Machine-learning estimates, not calculations

crystal & symmetry & case & method & result \\
\hline
alpha-germanium & - & boron–antimony defect pair (B_Ge–Sb_Ge) & estimated HSE & binding energy (positive if they attract) (B_Ge(-1) + Sb_Ge(+1) → B_Ge–Sb_Ge(0)) 0.34 eV \\
theta-aluminum oxide & C2/m & lanthanum–lithium defect pair (La_Al–Liᵢ) & estimated HSE & binding energy (positive if they attract) (Fermi level at mid-gap) 0.22 eV \\